Surrogate-model predictions

ML-predicted HSE06 predicts that an iron interstitial next to an iron interstitial in CuAu-I ordered InGaAs2 in P-4m2 (an ordered alloy) has a binding energy associated with Fe_i(+1) + Fe_i(+1) → Fe_i–Fe_i(+2) of 0.02 eV.

ML-predicted HSE06 gives the Cu_i-Li_i pair in monoclinic HfO2 in P21/c (remark: shallow levels aren't counted) a ε(+2/0) − E_V of 4.52 eV.

surrogate HSE06 predicts that a nearest-neighbor pair of substitutional Be on the C sublattice and Be on the C site in C in Fd-3m (remark: shallow levels aren't counted) has a ε(-1/-2) referenced to the valence band edge of 3.22 eV.

ML-HSE06 gives the first-neighbour pair formed by Mn occupying one B site and the B vacancy in bulk hexagonal BN (remark: shallow levels aren't counted) a E_C − ε(0/-1) of 3.28 eV.

surrogate HSE06 predicts that Mg on Mo's site next to Sc on Mo's site in bulk 2H-MoS2 has a binding energy with the Fermi level at the conduction band's bottom of -1.68 eV.

ML-predicted HSE06 predicts that the nearest-neighbour pair of the Sr-on-Mg substitution and one B atom in place of a host Mg atom in B1 MgO has a binding energy when E_F lies at mid-gap of 0.6 eV.

ML-estimated HSE06 predicts that N on Si's site next to O on C's site in 3C-SiC (remark: shallow levels aren't counted) has a +3/+1 thermodynamic level (from VBM) of 0.42 eV.

estimated HSE06 predicts that a complex of K substituting for Ce and a F interstitial in ceria (CeO2) in Fm-3m (remark: shallow levels aren't counted) has a ε(0/-1) above the valence band maximum of 0.83 eV.

ML-estimated HSE06 predicts that the Cu_i-Na_i pair in Hf0.5Zr0.5O2 in hafnia's polar orthorhombic form, with Hf and Zr in alternate (001) planes has an energy lowering upon pairing, Cu_i(-1) + Na_i(+1) → Cu_i–Na_i(0) of 0.52 eV.

estimated HSE06 gives a nearest-neighbor pair of a vacancy on the oxygen site and iron substituting for titanium in rutile (TiO2) a binding energy evaluated at mid-gap of 0.24 eV.

ML-HSE06 gives the Ta-on-In substitution and B on the In sublattice side by side in InGaZnO4 in P2/m (an ordered alloy) a binding energy in the neutral charge state of 0.36 eV.

ML-estimated HSE06 predicts that Se at a site normally held by Si as a nearest neighbour of Fe occupying one Si site in silicon (remark: shallow levels aren't counted) has a transition level above valence band (+1/0) of 0.83 eV.